Learned estimates of DFT results for materials that may not exist

When the Mo (110)/4H-structured SiC (112̄0) interface is calculated with ML-r2SCAN+rVV10 with HSE06 band edges, the electron barrier height is 1.40 eV.

When silicon magnesium scandium oxynitride glass (Mg/(Si+Mg+Sc) = 0.37, Sc/(Si+Mg+Sc) = 0.18, N/(N+O) = 0.21) is calculated with ML-r2SCAN meta-GGA (remark: a learned potential made the glass), the estimated E_gap (incl. tail states) is 3.36 eV.

We ran ML-r2SCAN meta-GGA on Ta with F in solid solution (400 K) and found that its grain boundary segregation free energy is -1.49 eV.

When MnH₂Br₆ (P31m, trigonal) is calculated with ML-r2SCAN+U+rVV10, the bulk modulus K is 12.9 GPa.

When the Ag (111)/MoC (101̄1) interface is calculated with ML-r2SCAN+rVV10 (remark: this method failed a lab check), the W_sep is 2.33 J m-2.

We ran ML-HSE06 + spin-orbit coupling on CdS₀.₅₆₂₅Se₀.₄₃₇₅/AlAs₀.₃₁₂₅Sb₀.₆₈₇₅ on InP(001) (remark: this method failed a lab check) and found that its ΔEc (second layer relative to the first layer) is 1.04 eV.

We ran an ML model of a learned potential on silicon aluminum titanium oxynitride glass (Al/(Si+Al+Ti) = 0.29, Ti/(Si+Al+Ti) = 0.06, N/(N+O) = 0.3) and found that its ρ is 2.70 g/cm^3.

We ran ML-r2SCAN meta-GGA on Co3Rh4Pt (P4/mmm) and found that its plasma frequency is 5.97 eV.

We ran ML-r2SCAN meta-GGA on Sc₄Mg₂N(0 1 0) surface (Cmmm, orthorhombic) and found that its surface energy σ is 0.94 J m-2.

When LiSnN(112̄0) surface (P6₃mc, hexagonal) is calculated with ML-r2SCAN+rVV10, the ionization potential is 4.11 eV.

We ran ML-r2SCAN meta-GGA on Mn₈CdGaTeN₃ (P1, triclinic) and found that its bulk modulus K is 84 GPa.

When the a-ZrS₂–GaN interface is calculated with ML-r2SCAN with hybrid band edges (remark: a learned potential made the glass; this method failed a lab check), the conduction band offset (CBO, the insulator relative to the semiconductor) is 0.69 eV.

When Mg₂Si₃O₈ (P4₃32, cubic) is calculated with ML-HSE06 hybrid DFT, the estimated energy band gap is 7.14 eV.

We ran ML-HSE06 hybrid DFT on Ge₀.₃₈Se₀.₂₃Si₀.₁₈As₀.₁₄S₀.₀₇ glass (remark: a learned potential made the glass) and found that its estimated bandgap without tail states is 1.73 eV.

When a neutral Fe vacancy defect (Vac_Fe) in CaFe₃O(AsO₄)₃ (P2₁/m, monoclinic) (μ_Fe at the Fe-rich limit) is calculated with ML-r2SCAN+U, the formation enthalpy is 8.14 eV.

When Gd on AlGaN2(0001) is calculated with ML-r2SCAN with HSE06 band edges (remark: this method failed a lab check; 4f levels left out), the electron barrier height is 0.95 eV.

When Mg₄WRh₅ (P4/mmm, tetragonal) is calculated with ML-r2SCAN meta-GGA, the formation energy per atom is -0.41 eV atom⁻¹.

When Li3SbSe4 (Pmn21) is calculated with ML-HSE06, on the structure from r2SCAN, the optical dielectric constant ε∞ calculated with HSE06 is 4.62.

When Fe₃As₄Te₂ (P2₁/c, monoclinic) is calculated with ML-r2SCAN meta-GGA, the r2SCAN high-frequency relative permittivity is 22.8.

We ran an ML model of a dielectric-dependent hybrid + spin-orbit coupling on K₀.₅Ag₀.₅NbO₃/KNbO₃ on KTaO₃(001) (remark: this method failed a lab check) and found that its ΔEc (second layer relative to the first layer) is -0.07 eV.

We ran ML-r2SCAN+rVV10 on monolayer Bi2Se3 on Sc(0001) and found that its unrelaxed separation energy per unit area is 5.70 J m-2.

We ran ML-r2SCAN+rVV10 on the Al (111)/PtSi (011) interface (remark: this method failed a lab check) and found that its W_sep is 2.04 J m-2.

When Na₃BSe₃ (P2₁/c, monoclinic) is calculated with ML-r2SCAN meta-GGA, the effective mass (holes) is 1.86 mₑ.

We ran ML-r2SCAN meta-GGA on YScGe₂O₇ (C2, monoclinic) (at T = 300 K) and found that its monoisotopic lattice thermal conductivity is 4.4 W m⁻¹ K⁻¹.